Learned estimates of DFT results for materials that may not exist (not first-principles results)

Formula & Space group & Method & Remark & Result \\
\hline
Ca9Al4CdO6 & Pm & ML-DFT-r2SCAN & - & elastic stiffness constant C33 108 GPa \\
C24H24Cl6Zn2N4O8 & P-1 & ML-r2SCAN+rVV10 shifted to the HSE06 gap & - & direct absorption edge (α = 10 μm⁻¹) 4.16 eV \\
Ni7Rh & Fm-3m & ML-DFT-r2SCAN & - & current spin polarization 25 % \\
Y4Ni2AuGa & R-3m & ML-DFT-r2SCAN & - & imaginary part of the interband dielectric function at 1 eV 21.3 \\
Al0.1875Ga0.8125P0.875Sb0.125/GaAs0.875Sb0.125 on In0.3125Ga0.6875P(001) & - & ML-HSE06 + spin-orbit coupling & - & estimated Eg(GaAs0.875Sb0.125) 1.10 eV \\
lanthanum orthovanadate (LaVO4) & I41/amd & ML-DFT-r2SCAN & - & mh* (ab plane) 3.13 mₑ \\
melt-quenched amorphous Ca46Se26Te28 & - & ML-r2SCAN+rVV10 & a learned potential made the glass & mean bond distance 2.720 Å \\
CrIrBi4 & C2/m & ML-r2SCAN+rVV10 & - & ρ0λ along the best axis 25.0 ×10⁻¹⁶ Ω m² \\
V2Ti2Pt & P4/mbm & ML-DFT-r2SCAN & - & imaginary part of the interband dielectric function at 2 eV 29.7 \\
Cs6HfRh2S12 & Cmcm & ML-r2SCAN+rVV10 shifted to the HSE06 gap & - & optical anisotropy Δn in the long-wavelength limit 0.30 \\
junction between GaP0.375As0.625 and In0.5625Ga0.4375As0.3125P0.6875 (substrate: GaP0.875Sb0.125(110)) & - & ML-HSE06 + spin-orbit coupling & - & estimated Eg(GaAs0.625P0.375) 1.81 eV \\
CaMg8V7FeO22 & P21/m & ML-r2SCAN+U shifted to the HSE06 gap & - & optical constant n at 589 nm 2.21 \\